Surrogate-model predictions

Formula	Functional	Remark	Result
nickel monosilicide (111) (Pnma)/erbium antimonide (100) (Fm-3m) interface	ML-estimated r²SCAN+rVV10	-	interface separation energy 2.04 J m-2
strontium fluoride (111) (Fm-3m)/barium hexafluorostannate (11-20) (R-3) interface	ML-estimated r²SCAN+rVV10	-	interface separation energy 0.58 J m-2
SrTl(100) (Pm-3m)/SrNb<sub>4</sub>O<sub>6</sub>(001) (P4/mmm) interface	ML-estimated r²SCAN+rVV10	-	interface separation energy 2.37 J m-2
Nb<sub>4</sub>N<sub>5</sub>(100) (I4/m)/Hf<sub>3</sub>AlN(010) (Cmcm) interface	ML-estimated r²SCAN+rVV10	-	interface separation energy 4.26 J m-2
KSmS<sub>2</sub>(0001) (R-3m)/potassium hexachloroplatinate (100) (Fm-3m) interface	ML-estimated r²SCAN+rVV10	-	interface separation energy 0.58 J m-2
zirconium disilicide (010) (Cmcm)/yttrium tetraboride (001) (P4/mbm) interface	ML-estimated r²SCAN+rVV10	-	interface separation energy 4.63 J m-2
VNi<sub>3</sub>(101) (I4/mmm)/cobalt(10-11) (P6<sub>3</sub>/mmc) interface	ML-estimated r²SCAN+rVV10	-	interface separation energy 5.07 J m-2
C2/m Gd3BiO3(20-1) on R-3m CdCl2(0001)	ML-estimated r²SCAN+rVV10	-	interface separation energy 1.11 J m-2
P63/mmc VP(10-10) on I41/a CaZnF4(101)	ML-estimated r²SCAN+rVV10	this method failed a lab check: work of separation	interface separation energy 1.03 J m-2
yttrium disilicate (111) (thortveitite type)–titanium nitride (001) interface	ML-estimated r²SCAN+rVV10	this method failed a lab check: a work of adhesion's change between two substrates	work of interfacial separation per unit area 0.95 J m-2
NaHoS<sub>2</sub>(0001) (R-3m)/hafnium oxide (010) (Pbca) interface	ML-estimated r²SCAN+rVV10	-	interface separation energy 0.56 J m-2
diniobium carbide (100) (Pnma)/tin dioxide (100) (P4<sub>2</sub>/mnm) interface	ML-estimated r²SCAN+rVV10	this method failed a lab check: work of separation	interface separation energy 4.03 J m-2
Al<sub>2</sub>SiO<sub>5</sub>(001) (andalusite type)–copper(001) interface	ML-estimated r²SCAN+rVV10	this method failed a lab check: a work of adhesion's change between two substrates	work of interfacial separation per unit area 0.83 J m-2
P42/mnm TaO2(101) on P-3m1 HfSe2(0001)	ML-estimated r²SCAN+rVV10	this method failed a lab check: work of separation	interface separation energy 0.62 J m-2
copper(111) (Fm-3m)/VNi<sub>3</sub>(001) (I4/mmm) interface	ML-estimated r²SCAN+rVV10	-	interface separation energy 4.04 J m-2
rhodium silicide (100) (P2<sub>1</sub>3)/barium stannate (100) (Pm-3m) interface	ML-estimated r²SCAN+rVV10	this method failed a lab check: work of separation	interface separation energy 1.69 J m-2
lithium fluoride (100) (Fm-3m)/cesium lead bromide (100) (Pm-3m) interface	ML-estimated r²SCAN+rVV10	-	interface separation energy 0.3 J m-2
platinum(111) (Fm-3m)/Zr<sub>3</sub>Al<sub>3</sub>C<sub>5</sub>(0001) (P6<sub>3</sub>/mmc) interface	ML-estimated r²SCAN+rVV10	-	interface separation energy 4.42 J m-2
nickel(100) (Fm-3m)/Ni<sub>3</sub>Sn<sub>4</sub>(100) (C2/m) interface	ML-estimated r²SCAN+rVV10	-	interface separation energy 3.44 J m-2
Ni<sub>3</sub>Sn<sub>4</sub>(100) (C2/m)/zinc diphosphide (001) (P4<sub>3</sub>2<sub>1</sub>2) interface	ML-estimated r²SCAN+rVV10	this method failed a lab check: work of separation	interface separation energy 1.79 J m-2
platinum(110) (Fm-3m)/indium(001) (I4/mmm) interface	ML-estimated r²SCAN+rVV10	-	interface separation energy 3.72 J m-2
magnesium orthogermanate (111) (Fd-3m)/iron diarsenide (001) (Pnnm) interface	ML-estimated r²SCAN+rVV10	-	interface separation energy 1.86 J m-2
SrTl(110) (Pm-3m)/CaTi<sub>2</sub>O<sub>4</sub>(001) (Cmcm) interface	ML-estimated r²SCAN+rVV10	-	interface separation energy 1.16 J m-2
V<sub>3</sub>Ge(100) (Pm-3n)/scandium monosulfide (100) (Fm-3m) interface	ML-estimated r²SCAN+rVV10	-	interface separation energy 1.77 J m-2